# Machine-learning estimates (not calculations)

Within ML-r²SCAN+rVV10, KCd3As5 (Fddd) (at 300 K) is found to have a lattice thermal conductivity κ<sub>l</sub> in the absence of isotopic disorder of 1.0 W m-1 K-1.
Within ML-r2SCAN, rhombohedral Sr<sub>3</sub>Lu<sub>4</sub>O<sub>9</sub> (#148) is found to have a lattice contribution to the thermal conductivity at 300 K (directional average, single isotope per element, r2SCAN + BTE) of 5 W m-1 K-1.
hexagonal Rb<sub>2</sub>PdF<sub>6</sub> (#186) (T = 300 K) was studied in ML-r²SCAN+U, where its lattice thermal conductivity κ<sub>l</sub> in the absence of isotopic disorder equals 0.8 W m-1 K-1.
orthorhombic Al<sub>8</sub>GeO<sub>14</sub> (#26) (T = 300 K) was studied in ML-r2SCAN, where its lattice thermal conductivity κ<sub>l</sub> in the absence of isotopic disorder equals 16 W m-1 K-1.